Surrogate-model predictions

{"formula": "m-hafnium oxide", "case": "Li–Y complex (LiHf–YHf)", "xc": "ML-estimated DFT-HSE06", "remark": "shallow levels aren't counted", "transition level below conduction band (0/-1) [eV]": 4.6}
{"formula": "alpha-alumina", "case": "Br–Ti complex (BrO–TiAl)", "xc": "estimated DFT-HSE06", "binding energy (positive if they attract) (between neutral defects) [eV]": 2.66}
{"formula": "zinc-blende SiGe", "sg": "F-43m", "case": "Ag on Ge's site next to Sn on Ge's site, an ordered alloy", "xc": "ML-DFT-HSE06", "binding energy (positive if they attract) (Ag_Ge(-1) + Sn_Ge(0) → Ag_Ge–Sn_Ge(-1)) [eV]": 0.13}
{"formula": "HfSiO4", "sg": "I41/amd", "case": "interstitial Cu next to interstitial K", "xc": "surrogate DFT-HSE06", "remark": "shallow levels aren't counted", "transition level below conduction band (0/-2) [eV]": 0.77}